Neural-network predictions for real and hypothetical materials:

KBaHfSbO6 [P42/mmc] by ML-HSE06 -> electronic permittivity 3.85